Surrogate-model predictions

* monoclinic HfO2 (P21/c), Se on O's site next to Ta on Hf's site: ML-estimated HSE06 hybrid DFT (remark: shallow levels aren't counted) (3+/+) level relative to the valence band maximum 1.56 eV